Task: estimate the ML-r2SCAN and HSE06 result for Sr3YHRuO7 (Pnma).
Answer: static dielectric constant ε_0 18.7

Q: What does ML-HSEsol give for Hg2Mg2S3Te (C2)?
A: The static dielectric constant ε_0 is 11.3.

Q: What does ML-r2SCAN and r2SCAN+rVV10 give for HfS3Sr (Pnma)?
A: The static dielectric constant ε_0 is 33.5.

Task: estimate the ML-HSE06 hybrid DFT result for DyMoO6Ta (P2_12_12_1).
Answer: static dielectric constant ε_0 23.4